Properties predicted by machine learning for materials that may not exist (not calculations):

| Compound | Theory | Remark | Estimated E_g including tail states [eV] |
|---|---|---|---|
| amorphous Sb50Al38Sr12 oxynitride with 10% N | ML-HSE06 | a learned potential made the glass | 3.5 |
| a-(Al₂O₃)₀.₄₈₁(SrO)₀.₂₉₆(SiO₂)₀.₂₂₂ | ML-r²SCAN | a learned potential made the glass | 4.1 |